1. monoclinic RbAuH4 (C2/c): ML-HSE estimated band gap 4.46 eV
2. glassy Ga0.56Al0.44Ox: ML-HSE (remark: a learned potential made the glass) estimated gap with tail states 4.47 eV
3. KLa2In6O15 (Cmcm), O migration by the vacancy mechanism, charge: -2, path: the easiest: ML-r2SCAN on a learned potential's paths migration barrier 0.90 eV
4. orthorhombic Ga4B8Pb3O21 (Pmn21): ML-r²SCAN formation energy -2.26 eV/atom
5. monoclinic In8Al23BP32 (Cm): ML-r²SCAN static dielectric constant 10.4
6. cubic Ba2ScTaO6 (Fm-3m), neutral vacancy on the O sublattice (V_{O}), O-rich conditions: ML-r²SCAN formation energy 7.03 eV
7. rhombohedral ScPd4Ga2Al (R-3m): ML-r²SCAN bulk modulus 146 GPa
8. rhombohedral K3NbS4 (R32): ML-HSE06 with spin-orbit coupling where it matters, averaged at 300 K, over all directions mean hole mass in HSE06 2.38 mₑ
9. tetragonal RaSr3C8 (I4/mmm): ML-r2SCAN+rVV10 bulk modulus 60 GPa
10. Al(100) on a Cd2GeAs4(001) substrate, fit 3: ML-r2SCAN+rVV10 with HSE06 band edges (remark: this method failed a lab check) electron barrier 0.60 eV
11. La3Fe gate electrode on a-SiO2: ML-r²SCAN (remark: a learned potential made the glass) unrelaxed work of separation 2.58 J/m²
12. monoclinic LaMo2O6 (P21/c), (210) face: ML-r²SCAN surface energy 1.01 J/m2
13. orthorhombic HfHKN2 (P212121), (111) face, from the bulk band edges: ML-HSE ionization energy 3.61 eV
14. ZnO(10-10)/Sr3Sn2O7(100) stack: ML-r2SCAN+rVV10 (remark: this method failed a lab check) work of separation 1.64 J/m²
15. delafossite-type CuNbN2: ML-HSE electronic permittivity 12.4
16. HoRh(100)/SrCO3(001) stack: ML-r2SCAN+rVV10 (remark: this method failed a lab check) work of separation 0.95 J/m²
17. glassy HfSiOx (Hf:Si = 84:16): ML-r2SCAN+rVV10 (remark: a learned potential made the glass) Young's modulus 135 GPa
18. β-AlGaO3/β-Al0.75Ga1.25O3 on β-Al0.5Ga1.5O3(001): an ML model of a dielectric-dependent hybrid + spin-orbit coupling (remark: this method failed a lab check) electron barrier from the first layer into the second -0.28 eV
19. glassy La0.66Si0.29Ti0.05O1.67: an ML model of a learned potential density 5.24 g/cm³
20. tetragonal nickel digermanide (I4/mcm), (103) face: ML-r²SCAN work function 4.58 eV
21. rhombohedral Ba6ScReS2Cl4 (R3m): ML-r2SCAN+rVV10 formation energy -1.90 eV/atom
22. monoclinic Ba2Pd(AsO4)2 (C2/m): ML-HSE electronic permittivity 2.99
23. rhombohedral In9Co2Sb3Te9 (R3), In and Sb on each other's sites, charge: 0: ML-r2SCAN+rVV10 energy to exchange two nearby atoms 0.64 eV
24. orthorhombic Rb2PuOCl5 (Cmcm): ML-r2SCAN+rVV10 (remark: without LO-TO splitting) highest zone-center phonon frequency 743 cm-1
25. tetragonal Ga4GeSb2Te (I-42m), Si substituting for Ga (Si_{Ga}): ML-HSE (remark: further charges may be stable) transition level above valence band (+1/0) 0.90 eV
26. Fm-3m BaSe(100) on Ama2 Sr2SnS4(010): ML-r2SCAN+rVV10 with HSE06 band edges valence offset (film less substrate) 0.74 eV
27. orthorhombic Ag2Au7Ga2 (Immm), (112) face: ML-r²SCAN work function 4.78 eV
28. a-SiO2/(Zr,P)Ox/a-HfO2 (Zr:P = 75:25 in the interlayer): ML-r²SCAN (remark: a learned potential made the glass; this method failed a lab check; the HfO2 is largely crystalline) threshold shift -0.179 V
29. monoclinic ordered K1.5Li1.5V2SbO9 (P21/c): ML-r²SCAN static dielectric constant 8.8
30. Tb3Si2S8Br (Cmcm): ML-HSE electronic permittivity 5.44
31. monoclinic ordered HgIn0.25Ga1.75O4 (C2/m): ML-r²SCAN electronic permittivity by r2SCAN 4.71
32. rhombohedral calcium zirconium hexafluoride (R-3): ML-r²SCAN hole mass 14.0 m_e